According to ML-HSE06 + spin-orbit coupling, the Mg0.125Zn0.875O/Al0.9375Ga0.0625N heterojunction grown on In0.3125Ga0.6875N(0001) (remark: this method failed a lab check) has an electron barrier from the first layer into the second of 1.2 eV.
According to ML-r²SCAN+U, a neutral oxygen-site vacancy in Gd3Sc2Ga3O12 garnet (oxygen chemical potential at its upper limit) has a defect formation energy of 5.2 eV.
At the ML-r²SCAN level, Nb4BC2(0001) (P63/mmc) shows a surface energy of 2.6 J/m2.
At the ML-r²SCAN level, U4Os7B6 (Im-3m) shows an estimated band gap of 0.0 eV.
According to ML-HSE, a chromium substitutional on aluminum in 2H delafossite AgAlO2 (remark: further charges may be stable) has a transition level above valence band (+1/0) of 0.5 eV.
According to ML-r²SCAN, Ra3Hf4Hg2Pt6 (Pm) (remark: without LO-TO splitting) has a top optical phonon of 191 cm-1.
At the ML-r²SCAN+U level, BaGd2SnO5 (Immm) shows an estimated band gap of 1.5 eV.
According to ML-r²SCAN with HSE06 band edges, a TaNi2/GaAs(001) Schottky junction (remark: this method failed a lab check) has an electron barrier of 0.7 eV.